Crystal; Space group; Method; Interband part of Im ε(ω) at a photon energy of 3 eV
cubic In3Sc2Y3; P-43m; ML-r2SCAN; 10.8